These calculated values have been blurred a little, so none is exact.

The short answer is that the approximate r2SCAN+rVV10 with HSE06 band edges conduction band offset ΔE_c (positive if lower in the substrate) for the SiC2N4 (110)/SrH2 (001) interface is -0.6 eV.
The ΔSBH for electrons obtained with approximate r2SCAN (Ansatz, unrelaxed) for the P-for-Si substitution at plane 5, site 8 (4-fold coordinated by Si) in wide sample 1 of the a-Ti0.50Si0.50-on-Si contact is about -0.38 eV.
At the approximate r²SCAN level, the complex binding energy (C_N^{+4} + Sc_Al^{0} → (C_N–Sc_Al)^{+4}, > 0 is attractive) for a C substitutional on N adjacent to a Sc substitutional on Al in 2H-aluminum nitride (remark: C_N–Sc_Al(+4) may not be converged; C_N(+4) may not be converged) is 0.8 eV.
Approximate r2SCAN+rVV10 with HSE06 band edges valence band offset ΔE_v (positive if lower in the top layer) for the PdSe2/WSeS vdW heterojunction (remark: this method failed a lab check: barrier for holes): 0.00 eV.
Evaluating the migration barrier in all three dimensions for Zr interstitial migration in rhombohedral lanthanum aluminate (q=+2, unpaired electrons: 2) (remark: In HSE06 the form with 0 unpaired electrons is 0.20 eV lower, and its own barrier is 2.22 eV) with approximate r²SCAN gives about 1.81 eV.
In this work, the (-1/-2) charge transition level above the VBM for a Be substitutional on B adjacent to a Be substitutional on B in cubic boron arsenide at the approximate r²SCAN level is about 0.4 eV.
The short answer is that the approximate HSE06 complex binding energy (neutral pair from neutral constituents, > 0 is attractive) for La on Zr's site next to Ti on Hf's site in HfZrO4 (Pc, an ordered alloy) is 0.59 eV.
With exchange and correlation described by approximate r²SCAN, the minimum computed energy of the pair at 4.21 Å relative to the pair at its shortest separation (total charge 0) for a Ga substitutional on Mg adjacent to a Na substitutional on Mg in B1 magnesium oxide is about 0.0 eV.
